Machine-learned estimates follow: all values approximate what the named method would give, and none is a calculation or measurement. Some random noise has been added.

In ML-estimated r2SCAN, the separation energy per unit area (after relaxation, impurity kept on the side that minimizes the energy) associated with the Be(0001)/MoB₂(101̄4) (rhombohedral MoB₂ type) boundary decorated with 4.3 atoms of O per square nanometre (remark: not checked against measurements) is 1.9 J m-2.
Method: ML-estimated r²SCAN+rVV10; property: work of separation; structure: the Sn(100)/HfN(001) (rock salt type) stack with 9.8 H atoms per square nanometre between the layers (remark: this method has passed no lab check, and failed one on pairs that react); value: 1.3 J m-2.
We report the ML-estimated r2SCAN relaxed work of separation (impurity left on the energetically preferred surface) for a film of Mg(0001) on YF₃(010) (β-YF3 type) with 7.2 atoms of Zr per square nanometre at the interface (remark: not checked against measurements) as 0.9 J m-2.
For Ir(001) bonded to Li₂SiO₃(100) (lithium metasilicate type) with 8.7 atoms of F per square nanometre in between (remark: this method failed a lab check: a work of adhesion's change between two substrates), the work of separation (relaxed, with the impurity staying on whichever surface gives the lower energy) expected from ML-estimated r²SCAN+rVV10 is 0.7 J m-2.
As for Bi(0001) on Pd₂Si(0001) (Fe2P type) with F at 5.5 atoms per nm² trapped beneath the film (remark: this method has passed no lab check, and failed one on pairs that react), the work of separation (relaxed, with the impurity staying on whichever surface gives the lower energy) with ML-estimated r²SCAN+rVV10 comes out at 0.8 J m-2.
If ML-estimated r2SCAN is used for CuAu(101) deposited over 4.3 H atoms per square nanometre on WO₂(100) (tugarinovite type) (remark: not checked against measurements), the resulting relaxed interfacial work of separation is 0.9 J m-2.
Here the separation energy per unit area (after relaxation, impurity kept on the side that minimizes the energy) for the Cr(110)-on-B-terminated ScB₂(112̄1) (aluminium diboride type) interface carrying 9.5 atoms of Cr per square nanometre (remark: not checked against measurements) is given by ML-estimated r2SCAN as 4.2 J m-2.
For reference, the ML-estimated r2SCAN relaxed work of separation (cost per unit area of detaching the film, with the impurity on the more favourable face) for HfC(110) (rock salt type) covered first with S impurities at 6.0e14 cm⁻² and then with Al(111) (remark: not checked against measurements) is 1.9 J m-2.
If you need the work of separation after relaxation for Sn(100) deposited over 12.8 F atoms per square nanometre on RuB₂(210) (ruthenium diboride type) (remark: this method has passed no lab check, and failed one on pairs that react), ML-estimated r²SCAN+rVV10 gives 1.1 J m-2.
For a system consisting of B-terminated HfB₂(0001) (aluminium diboride type) covered first with a sheet density of 5.9e14 Al atoms per cm² and then with Cd(0001) (remark: this method has passed no lab check, and failed one on pairs that react), the ML-estimated r²SCAN+rVV10 interfacial work of separation (both surfaces relaxed, impurity retained by the one that binds it more strongly) is 2.15 J m-2.
For a system consisting of the Sb(0001)-on-B-terminated ScB₂(112̄1) (aluminium diboride type) interface carrying 5.7e14 atoms/cm² of P (remark: not checked against measurements), the ML-estimated r2SCAN relaxed work of separation (impurity left on the energetically preferred surface) is 0.0 J m-2.
Our ML-estimated r2SCAN estimate of the relaxed work of adhesion for MoB(112) (α-MoB type) covered first with 2.6 Mn atoms per square nanometre and then with CuAu(101) (remark: not checked against measurements) is 2.7 J m-2.
If ML-estimated r2SCAN is used for Au(111) on TiN(001) (rock salt type) with C impurities at 1.1e15 cm⁻² trapped beneath the film (remark: not checked against measurements), the resulting interfacial work of separation (both surfaces relaxed, impurity retained by the one that binds it more strongly) is 0.5 J m-2.
For In(101) on MoN(0001) (δ-MoN type) with Zr at 6.2 atoms per nm² trapped beneath the film (remark: not checked against measurements), ML-estimated r2SCAN gives the relaxed work of separation (impurity left on the energetically preferred surface) as 2.27 J m-2.
With exchange and correlation described by ML-estimated r²SCAN+rVV10, the work of separation for Co(0001)/MoSi₂(001) (molybdenum disilicide type) with N impurities at 3.3e14 cm⁻² between film and substrate (remark: this method has passed no lab check, and failed one on pairs that react) is 3.28 J m-2.
The relaxed separation energy per unit area that ML-estimated r2SCAN assigns to W(110) on TaN-terminated Ta₂N(101̄1) (ε-Fe2N type) with a sheet density of 9.9e14 C atoms per cm² trapped beneath the film (remark: not checked against measurements) is 2.80 J m-2.
Applied to Pb(111) in contact with Zr-terminated Zr₂SnC(0001) (211 MAX type) across an interface containing Ti impurities at 4.4e14 cm⁻² (remark: not checked against measurements), ML-estimated r2SCAN gives the relaxed work of adhesion as 2.5 J m-2.
ML-estimated r2SCAN predicts the work of separation after relaxation for Ta(110) bonded to LiYF₄(101) (scheelite type) with S at a coverage of 1/3 ML in between (remark: not checked against measurements) to be about 0.4 J m-2.
